Surrogate-model predictions (not simulated directly)

At the ML-r²SCAN+rVV10 with HSE06 band edges level, F-43m TaRuSb(110) on P21/c TaON(11-1) shows a hole barrier from the film into the substrate of 2.1 eV.
According to ML-r²SCAN+rVV10 with HSE06 band edges, the orthorhombic InGaN₂ (010) [wurtzite (10-10)]/β-Mg₂V₂O₇ (001) interface has a hole barrier from the film into the substrate of 2.4 eV.
At the ML-HSE06 level, Sr₃GeCl₂ (P3̄m1) shows a predicted electronic band gap of 0.6 eV.
At the ML-r²SCAN+U level, Rb₄Co₃F₁₀ (I4/mmm) shows a hole eff. mass of 32 m₀.
According to ML-HSE06, an interstitial H atom (Hᵢ) in strontium pyrovanadate (C2/m) (remark: further charges may be stable) has a (1+/0) CTL above the VBM of 3.2 eV.
At the ML-r²SCAN level, Sc3BO6 (Pnma) shows a hole eff. mass of 3.0 m₀.
According to ML-r²SCAN+rVV10, melt-quenched amorphous AlHfON (27.5 at.% Al, 11.2 at.% Hf, 56.4 at.% O and 4.9 at.% N) (remark: a learned potential made the glass) has an E-modulus of 161 GPa.
According to ML-r²SCAN, a stack with a mixed oxide of barium (50%) and zirconium (50%) between amorphous SiO₂ and amorphous HfO₂ at a coverage of 10.9×10¹⁴ cations/cm² (remark: a learned potential made the glass; this method failed a lab check; the HfO2 is largely crystalline) has a Vth change of -0.86 V.